Learned estimates of DFT results for known or invented materials.

At the ML-HSE06 hybrid DFT level, Pt(MoO4)2 (C2/m, monoclinic) shows an electronic permittivity of 4.7.

According to ML-r²SCANh, LiY7FeCu7O16 (Pmc2_1, orthorhombic) has an electronic permittivity of 4.4.